Surrogate-model predictions

monoclinic ZrO2, molybdenum replacing a zirconium atom next to a potassium interstitial
functional: surrogate HSE06
binding energy for Mo_Zr(-1) + K_i(+1) → Mo_Zr–K_i(0): 0.46 eV

wurtzite BeO (space group P63mc), fluorine in place of one oxygen atom paired with tellurium at an oxygen site
functional: surrogate HSE06
remark: shallow levels aren't counted
+3/+2 thermodynamic level (from VBM): 1 eV